Q: What does ML-r²SCAN give for Rb<sub>2</sub>NaCuO<sub>4</sub> (rubidium sodium copper oxide) (I2<sub>1</sub>3)?
A: The electron DOS mass m<sub>de</sub> is 8.4 m₀.

Q: What does ML-r²SCAN+U give for Cr<sub>4</sub>P<sub>2</sub>WIO<sub>14</sub> (P4/n)?
A: The electron DOS mass m<sub>de</sub> is 8.9 m₀.

Q: What does ML-r²SCAN give for olivine-type LiScSiO<sub>4</sub>?
A: The electron DOS mass m<sub>de</sub> is 5.3 m₀.

Q: What does ML-r²SCAN give for SrAc2CuO5 (Pnma)?
A: The electron DOS mass m<sub>de</sub> is 12.6 m₀.

Task: estimate the ML-r²SCAN result for Sr9Cd2H12I8Br2 (R3m).
Answer: electron DOS mass m<sub>de</sub> 0.77 m₀

Task: estimate the ML-r²SCAN result for Sr<sub>2</sub>CrF<sub>3</sub> (strontium chromium fluoride) (P-1).
Answer: electron DOS mass m<sub>de</sub> 2.8 m₀

Task: estimate the ML-r²SCAN result for Ba<sub>2</sub>AgF<sub>8</sub> (barium silver fluoride) (Immm).
Answer: electron DOS mass m<sub>de</sub> 12.0 m₀

Task: estimate the ML-r²SCAN+rVV10 result for N<sub>24</sub>H<sub>30</sub>O<sub>18</sub>P<sub>6</sub>Y<sub>2</sub> (P-1).
Answer: electron DOS mass m<sub>de</sub> 5.7 m₀

Q: What does ML-r²SCAN+rVV10 give for C<sub>19</sub>H<sub>13</sub>BiF<sub>2</sub>N<sub>2</sub>O<sub>2</sub> (Cc)?
A: The electron DOS mass m<sub>de</sub> is 7.3 m₀.

Q: What does ML-r²SCAN give for Cu<sub>3</sub>Cd<sub>3</sub>Te<sub>2</sub>O<sub>12</sub> (I2<sub>1</sub>3)?
A: The electron DOS mass m<sub>de</sub> is 3.7 m₀.

Q: What does ML-r²SCAN+U give for RaCo(SO4)2 (P21)?
A: The electron DOS mass m<sub>de</sub> is 25.1 m₀.

Task: estimate the ML-r²SCAN+U result for Ba<sub>2</sub>CaGa<sub>2</sub>F<sub>14</sub> (barium calcium gallium fluoride) (P2/c).
Answer: electron DOS mass m<sub>de</sub> 13.9 m₀